Machine-learned estimates follow: all values approximate what the named method would give, and none is a calculation or measurement. Some random noise has been added.

Going by ML-predicted DFT-r2SCAN, the interfacial segregation energy (energy at the preferred interface site, taking the semiconductor interior as zero) for Zn at a site normally held by Si at the interface of IrGa (relaxed from COD 1523837) on Si (111) (remark: an idealized interface) should be about -1.24 eV.
Modelling Si containing one Pt atom in an interstitial position attached to the vacancy-centred N4V cluster with ML-predicted DFT-HSE06, one finds that the interstitial binding energy (relative to the existing neutral cluster and a distant neutral interstitial, positive if bound) is 0.2 eV.
[ML-predicted DFT-HSE06] The pairing energy (neutral defects, positive = bound) for the Fe_i-H_i associate in zincblende Si0.5Ge0.5 (ordered mixed crystal) is about 2.15 eV.
Checked the ML-predicted DFT-HSE06 binding energy (positive if they attract) (between neutral defects) for a Pd interstitial neighboring Zn on the Ge site in zincblende SiGe (long-range-ordered alloy) and got 1.35 eV.
Note on Bi occupying one Si site at the interface that Si (001) forms with NbCrN (remark: an idealized interface): interface segregation energy with ML-predicted DFT-r2SCAN is -0.93 eV.
In the case of Pt (001)/IrO<sub>2</sub> (100) with an amount of Ti equivalent to 3/4 ML between film and substrate (remark: this method has passed no lab check, and failed one on pairs that react), the work of adhesion (energy per area to part the interface into relaxed surfaces, leaving the impurity where the energy is lower) from ML-predicted r2SCAN+rVV10 is 2.29 J/m^2.
Next is the Mo_i defect at the plane of contact between Ti<sub>2</sub>Cu<sub>3</sub> and Si (110) (remark: an idealized interface), where ML-predicted DFT-r2SCAN puts the best-site segregation energy (interface minus semiconductor interior) at about -2.1 eV.
ML-predicted DFT-HSE06 | a Ta interstitial defect paired with a Br-on-C substitution (Ta_i–Br_C) in 3C-silicon carbide (F-43m) | binding energy (positive if they attract) (between neutral defects) | -0.16 eV
[ML-predicted DFT-HSE06] The E$_{bind}$ (> 0 is attractive) for neutral defects for F on Ge's site next to Na on Ge's site in zinc-blende SiGe (F-43m, an ordered alloy) is 2.8 eV.
The short answer is that the ML-predicted DFT-r2SCAN bulk-to-interface segregation energy for the Mg_Si substitutional defect at the interface between a-Si<sub>0.6</sub>Ca<sub>0.4</sub>O<sub>1.16</sub>N<sub>0.29</sub> and SiGe (001) (remark: an idealized interface; a learned potential made the glass) is about -1.63 eV.
Result for the H interstitial at an interface site in the VGe<sub>2</sub>/SiGe (110) stack (remark: an idealized interface), ML-predicted DFT-r2SCAN level, interfacial segregation energy: -1.2 eV.
